amorphous Cr50Mg50 oxide was studied in ML-r2SCAN+rVV10 (remark: a learned potential made the glass), where its formation energy equals -2.49 eV/atom.